compound  method  conduction band step from AlF₃ to BaSe [eV]
BaSe(100) deposited on AlF₃(101̄4)  ML-r²SCAN+rVV10 with HSE06 band edges  -1.37